Approximate values: calculated results with some random noise added.

With exchange and correlation described by approximate DFT (r2SCAN), the energy for Si-site substitution in the second atomic layer of Si with respect to the main interfacial site for Pb_Ge or Pb_Si at the interface between Si and the Si0.75Ge0.25(001) substrate (1.66×10¹⁴ cm⁻²) (remark: the alloy is an ordered stand-in) is -0.03 eV.
Property: energy change on moving from the main interface site to an interstitial site in the interior of In0.5Ga0.5P; system: Cl as an interstitial at the interface of In0.5Al0.5P on In0.5Ga0.5P(001) (1.55×10¹⁴ per cm²); approximate DFT (r2SCAN) value: about 0.16 eV.
This section concerns Ge in place of Al or Ga at the interface of Al0.5Ga0.5As on GaAs(001) (1.56×10¹⁴ per cm²), whose E(Ga site, bulk GaAs) − E(main interface site) in approximate DFT (r2SCAN) is about 0.0 eV.
According to approximate DFT (r2SCAN), the E(N site, bulk AlN) − E(main interface site) for bismuth occupying the nitrogen site at the boundary between the AlN layer and the underlying GaN(0001) (2.85×10¹⁴ cm⁻²) equals 2.1 eV.
